Surrogate-model predictions

formula	functional	remark	work of interfacial separation [J/m^2]
Ba2ZrO4(001) [I4/mmm]/CdS(100) [F-43m]	estimated r2SCAN+rVV10	-	0.93
LaH2(111) [Fm-3m]/NbAs(001) [I41md]	estimated r2SCAN+rVV10	-	2.71
YIr2(100) [Fd-3m]/Si3Ge(112) [P-4m2] [diamond structure (110)]	estimated r2SCAN+rVV10	this method failed a lab check: work of separation	3.87
Ti(10-11) [P63/mmc]/Pd7Se4(010) [P21212]	estimated r2SCAN+rVV10	-	4.17